NaAgMoWO7 (P-1) by ML-r2SCAN (remark: without LO-TO splitting) => highest Γ-point phonon frequency 947 cm⁻¹
tetragonal SrAl4Sb2O12 (I4/m, no. 87) by ML-r2SCAN (remark: without LO-TO splitting) => highest Γ-point phonon frequency 837 cm⁻¹
tetragonal LiCoF4 (I4_1md, no. 109) by ML-r2SCAN+U (remark: without LO-TO splitting) => highest Γ-point phonon frequency 618 cm⁻¹
hexagonal Fe4OI6 (P6_3mc, no. 186) by ML-r2SCAN+rVV10 (remark: without LO-TO splitting) => highest Γ-point phonon frequency 452 cm⁻¹
Na4In3Si3O12Cl (P-43n) by ML-r2SCAN (remark: without LO-TO splitting) => highest Γ-point phonon frequency 1011 cm⁻¹
CaTb2O4 (Pnma) by ML-r2SCAN (remark: without LO-TO splitting) => highest Γ-point phonon frequency 639 cm⁻¹
cubic Cs3LaO3 (Pm-3m, no. 221) by ML-r2SCANh (remark: without LO-TO splitting) => highest Γ-point phonon frequency 354 cm⁻¹
triclinic LiMn(PoO4)F (P-1, no. 2) by ML-r2SCAN+U (remark: without LO-TO splitting) => highest Γ-point phonon frequency 722 cm⁻¹
orthorhombic Cu(PF6)F (Imma, no. 74) by ML-r2SCAN (remark: without LO-TO splitting) => highest Γ-point phonon frequency 927 cm⁻¹
tetragonal Ac2MgMn2O8 (P-4m2, no. 115) by ML-r2SCAN+U (remark: without LO-TO splitting) => highest Γ-point phonon frequency 728 cm⁻¹
La2V6Co9O22 (Cm) by ML-r2SCAN+U (remark: without LO-TO splitting) => highest Γ-point phonon frequency 697 cm⁻¹
trigonal Sc4In2O9 (P-3c1, no. 165) by ML-r2SCAN+rVV10 (remark: without LO-TO splitting) => highest Γ-point phonon frequency 677 cm⁻¹